Mg$_{2}$Pd$_{4}$Sn$_{3}$ (C2/m, No. 12) was studied in ML-DFT-r2SCAN, where its estimated bandgap energy equals 0.00 eV.
Ba3NiRuOsO9 (P-3m1) was studied in ML-DFT-r2SCAN, where its estimated bandgap energy equals 0.04 eV.
Ti$_{3}$Fe$_{7}$B$_{2}$ (P6$_{3}$/mmc, No. 194) was studied in ML-DFT-r2SCAN, where its estimated bandgap energy equals 0.00 eV.
Within ML-DFT-r2SCAN, LuTi$_{3}$Co$_{4}$SiSb$_{3}$ (P-1, No. 2) is found to have an estimated bandgap energy of 0.54 eV.
MgZr$_{8}$ (P6/mmm, No. 191) was studied in ML-DFT-r2SCAN, where its estimated bandgap energy equals 0.00 eV.
CuMgSnVO$_{6}$ (P2$_{1}$/c, No. 14) was studied in ML-r2SCAN+U, where its estimated bandgap energy equals 0.87 eV.
NbFe$_{3}$Ge$_{2}$ (P6$_{3}$/mmc, No. 194) was studied in ML-DFT-r2SCAN, where its estimated bandgap energy equals 0.00 eV.
Within ML-r2SCAN+rVV10, Bi₄AlMg₃ (P-43m, #215) is found to have an estimated bandgap energy of 0.00 eV.
CoB$_{2}$ (P4/mmm, No. 123) was studied in ML-DFT-r2SCAN, where its estimated bandgap energy equals 0.00 eV.
La$_{6}$Hf$_{22}$Ga (R3m, No. 160) was studied in ML-DFT-r2SCAN, where its estimated bandgap energy equals 0.00 eV.
Within ML-r2SCAN+rVV10, Am$_{2}$H$_{2}$Br$_{3}$Cl (P3m1, No. 156) is found to have an estimated bandgap energy of 0.36 eV.
TaNb3Co2Si4 (Pmm2) was studied in ML-DFT-r2SCAN, where its estimated bandgap energy equals 0.00 eV.
Rb$_{2}$CdSiTe$_{3}$S (Cm, No. 8) was studied in ML-r2SCAN+rVV10, where its estimated bandgap energy equals 1.91 eV.
Within ML-DFT-r2SCAN, YIr$_{6}$Ge$_{6}$ (P6/mmm, No. 191) is found to have an estimated bandgap energy of 0.00 eV.
Zn$_{3}$Ta$_{7}$O$_{20}$ (Cm, No. 8) was studied in ML-DFT-r2SCAN, where its estimated bandgap energy equals 0.00 eV.
PdCu$_{5}$Au$_{6}$ (P4/mmm, No. 123) was studied in ML-DFT-r2SCAN, where its estimated bandgap energy equals 0.00 eV.